Machine-learning estimates, not calculations

{"compound": "P42/mnm TaO2(100) on Fm-3m Th(100)", "method": "ML-r²SCAN+rVV10", "work of separation [J/m²]": 1.94}